Estimates, from a fitted model

Columns: ML-estimated dielectric constant ε_∞; ML-estimated hardness [GPa]
Mn0.83Co2.17TeO6 | 4.34, 7.7
KSc(MoO4)2 | 3.34, 3.51
CaS0.994O0.006 | 4.44, 2.68
Zn2TeO3 | 4.33, 4.36
Fe2Ge2Te4Se (R-3m) | 14.8, 1.95
RuS1.576O0.394 | 12.6, 16.9
CsGeNbO5 | 3.66, 5.7
KInWS4 | 5.4, 2.01